Predictions of a model fitted to DFT for known or invented materials (not simulated directly)

crystal	symmetry	method	remark	result
P6_3/mmc Sm(0001)/P-4m2 Si3Ge(110) [diamond structure (100)] junction, coincidence cell 4	-	ML-r2SCAN+rVV10	this method failed a lab check	work of separation (WoS) 2.95 J m-2
PbVTeO6	#149	ML-HSE06	-	high-frequency dielectric constant 4.64
non-crystalline indium zinc tellurium oxide (In0.59Zn0.22Te0.19O1.485)	-	ML-r2SCAN+rVV10	a learned potential made the glass	modulus of elasticity in tension 89 GPa
CrO(SbO4)	#2	ML-r2SCAN+U	-	m_h* 6.3 m₀